Crystal & Functional & Remark & W$_{sep}$ [J/m2] \\
\hline
Cc Cu$_{2}$SnS$_{3}$ (010)/P2$_{1}$2$_{1}$2$_{1}$ BaGeO$_{3}$ (001) & ML-r²SCAN+rVV10 & this method failed a lab check & 0.73 \\
F-43m CdS (110)/Pmc2$_{1}$ AlGaN$_{2}$ (010) [wurtzite (10-10)], coincidence cell 4 & ML-r²SCAN+rVV10 & this method failed a lab check & 1.10 \\
Pnnm PtGe$_{2}$ (110)/P6$_{3}$mc MgTe (10-10) & ML-r²SCAN+rVV10 & this method failed a lab check & 0.66 \\
P-3c1 Mg4Nb2O9(0001) on R-3m KYS2(0001) & ML-r²SCAN+rVV10 & this method failed a lab check & 1.03 \\
Pbcm CaNb$_{2}$O$_{4}$ (100)/Fm-3m CsF (100) & ML-r²SCAN+rVV10 & this method failed a lab check & 0.73 \\
Fm-3m NbC (100)/I4/mmm Sr$_{4}$As$_{2}$O (001) & ML-r²SCAN+rVV10 & this method failed a lab check & 0.87 \\
Cmcm HfSi$_{2}$ (021)/I4/mcm V$_{5}$Si$_{3}$ (101) & ML-r²SCAN+rVV10 & this method failed a lab check & 3.57 \\
Fm-3m Pd (100)/F-43m ZnTe (110) & ML-r²SCAN+rVV10 & this method failed a lab check & 2.15 \\
Aem2 Bi$_{2}$TeO$_{5}$ (100)/P4$_{2}$/mnm MgF$_{2}$ (100), coincidence cell 2 & ML-r²SCAN+rVV10 & this method failed a lab check & 0.39 \\
P-4m2 AlInAs$_{2}$ (112) [zincblende (110)]/Pnma Sb$_{2}$Se$_{3}$ (100) & ML-r²SCAN+rVV10 & this method failed a lab check & 0.35 \\
I4/mmm Ca4As2O(001) on R-3m BaSiF6(11-20) & ML-r²SCAN+rVV10 & this method failed a lab check & 0.48 \\
Fm-3m SrF$_{2}$ (110)/Cmc2$_{1}$ Ge$_{2}$ON$_{2}$ (110) & ML-r²SCAN+rVV10 & this method failed a lab check & 1.04 \\